Machine-learning estimates, not calculations

At the estimated r2SCAN+rVV10 level, Fd-3m Bi2Ir2O7(111) on P-62m CaAgP(10-10) (remark: this method failed a lab check: work of separation) shows an ideal work of separation of 2.01 J/m².
According to estimated r2SCAN+rVV10, orthorhombic K2PtS2(011) with an orthorhombic AlInN2(100) [wurtzite (11-20)] overlayer has an ideal work of separation of 0.65 J/m².